These calculated values have been blurred a little, so none is exact

{"compound": "bixbyite In2O3", "space_group": "Ia-3", "system": "In monovacancy and the F interstitial on neighbouring sites", "method": "approximate HSE06", "remark": "v_In–F_i(0) can rearrange into a lower defect; the host may rearrange around v_In–F_i(0); v_In–F_i(-2) can rearrange into a lower defect; the host may rearrange around v_In–F_i(-2); v_In–F_i can rearrange into a lower defect", "transition level above valence band (0/-2) [eV]": 1.87}
{"compound": "sapphire (Al2O3)", "system": "complex of La on the Al sublattice and an interstitial H atom at nearest-neighbour separation", "method": "approximate HSE06", "transition level above valence band (+1/-1) [eV]": 5.79}